Within ML-r2SCAN meta-GGA, Zn4Be3Si3O12Te in P-43n, #218 is found to have a static dielectric constant of 6.9.